Estimated by a model fitted to DFT

Task: estimate the ML-estimated r2SCAN+rVV10 result for the anti-Ruddlesden-Popper Ca4P2O (110)/wurtz-stannite copper zinc silicon sulfide (010) interface.
Answer: ideal work of separation 0.76 J m⁻²

Q: What does ML-estimated r2SCAN+rVV10 give for the hexagonal tantalum diboride (0001)/rhombohedral PtTe (0001) interface?
A: The ideal work of separation is 2.31 J m⁻².

Q: What does ML-estimated r2SCAN+rVV10 give for the tetragonal Nb5Se4 (110)/hexagonal beryllium (10-11) interface?
A: The ideal work of separation is 1.37 J m⁻².

Task: estimate the ML-estimated r2SCAN+rVV10 result for Pm-3m NdCd(110) on P-3m1 SrMg2As2(0001) (remark: this method failed a lab check: work of separation).
Answer: ideal work of separation 1.2 J m⁻²

Task: estimate the ML-estimated r2SCAN+rVV10 result for P-3m1 SnS2(0001) on F-43m ErAuSn(110).
Answer: ideal work of separation 1.37 J m⁻²

Q: What does ML-estimated r2SCAN+rVV10 give for cerium (111) on TiSi-ended pentatitanium trisilicide (10−11) (remark: this method has passed no lab check, and failed one on pairs that react)?
A: The ideal work of separation is 2.83 J m⁻².

Task: estimate the ML-estimated r2SCAN+rVV10 result for the orthorhombic distrontium silicide (001)/rhombohedral gallium oxide (01-12) interface.
Answer: ideal work of separation 1.53 J m⁻²

Task: estimate the ML-estimated r2SCAN+rVV10 result for the orthorhombic YGe3 (010)/hexagonal cobalt (0001) interface.
Answer: ideal work of separation 3.65 J m⁻²

Task: estimate the ML-estimated r2SCAN+rVV10 result for the cubic LuMg (110)/orthorhombic calcium hydride (100) interface (remark: this method failed a lab check: work of separation).
Answer: ideal work of separation 1.4 J m⁻²

Task: estimate the ML-estimated r2SCAN+rVV10 result for the pyrochlore bismuth ruthenate (100)/orthorhombic BaPd (010) interface.
Answer: ideal work of separation 2.25 J m⁻²

Q: What does ML-estimated r2SCAN+rVV10 give for P63/mmc Zr(10-11) on R-3m Sr2NBr(10-11) (remark: this method failed a lab check: work of separation)?
A: The ideal work of separation is 1 J m⁻².

Task: estimate the ML-estimated r2SCAN+rVV10 result for the cubic scandium antimonide (100)/tetragonal zirconium monosulfide (001) interface.
Answer: ideal work of separation 0.45 J m⁻²